About these data: all values are estimated by a machine-learned model of the named method and are neither calculated nor measured. Some random noise has been added.

For one bismuth atom in place of a host Si atom at an interface site in the TiIr3/Si(001) stack (remark: an idealized interface), we find the estimated DFT (r2SCAN) interfacial segregation energy (energy at the preferred interface site, taking the semiconductor interior as zero) to be -0.8 eV.
System: Au(111) bonded to Co-terminated CoSi(111) with 8.0 atoms/nm² of carbon in between (remark: this method has passed no lab check, and failed one on pairs that react); functional: estimated r2SCAN+rVV10; relaxed work of adhesion: 1.3 J m⁻².
Question: For Pb(001)/TaN-terminated ε-TaN-type TaN(11-21) with 8.6e14 atoms/cm² of chlorine between film and substrate (remark: not checked against measurements), what is the relaxed film-substrate work of separation in estimated DFT (r2SCAN)? Answer: 0.15 J m⁻².
Q: What is the estimated DFT (r2SCAN) dopant segregation energy for the N_i defect in the interfacial region of Ni2Ge/Si(110) (remark: an idealized interface)? A: about -1.7 eV.
Modelling a film of Al(111) on TaB(111) with 2.5 atoms of sulfur per square nanometre at the interface (remark: this method has passed no lab check, and failed one on pairs that react) with estimated r2SCAN+rVV10, one finds that the relaxed separation work is 1.7 J m⁻².
For the best-site segregation energy for the ruthenium interstitial at the plane of contact between Lu3Si5 and Ge(111) (remark: an idealized interface), the estimated DFT (r2SCAN) value is about -3.01 eV.
The Eb (neutral defects, positive if bound) for Ag on Ge's site next to Zr on Si's site in zinc-blende SiGe (F-43m, an ordered alloy), according to estimated hybrid DFT (HSE06), is 1.62 eV.
System: the dopant-decorated vacancy BGeV in elemental silicon (remark: all defects neutral); functional: estimated hybrid DFT (HSE06); overall binding energy: about 0.87 eV.
If you need the solute segregation energy (energy with the dopant at its preferred interface site less that with it in the semiconductor) for beryllium at a site normally held by Si at the plane of contact between BaGe (relaxed from COD 2311050) and Si(001) (remark: an idealized interface), estimated DFT (r2SCAN) gives -1.63 eV.
Question: For Au on Ge's site next to Zr on Si's site in zinc-blende SiGe (F-43m, an ordered alloy), what is the binding energy (positive if they attract) (between neutral defects) in estimated hybrid DFT (HSE06)? Answer: 1.2 eV.
With exchange and correlation described by estimated hybrid DFT (HSE06), the binding energy (positive if they attract) (between neutral defects) for interstitial Cu next to interstitial Ru in zinc-blende SiGe (F-43m, an ordered alloy) is 0.6 eV.
For reference, the estimated DFT (r2SCAN) bulk-to-interface transfer energy (dopant energy at the best interface site minus that in the semiconductor) for vanadium at an interstitial site at the interface of a-Y2O3 on Si(001) (remark: an idealized interface; a learned potential made the glass) is -0.2 eV.
Q: What is the estimated DFT (r2SCAN) bulk-to-interface transfer energy (dopant energy at the best interface site minus that in the semiconductor) for substitutional phosphorus on the Si site at the interface between Ti3Cu4 (relaxed from COD 1525233) and SiGe(001) (remark: an idealized interface)? A: -1.50 eV.
